Estimated by a model fitted to DFT

1. Rh(111) on TiSi2(111) (C54 type): ML-predicted r²SCAN+rVV10 (remark: this method has passed no lab check, and failed one on pairs that react) work of separation (WoS) 4.55 J m-2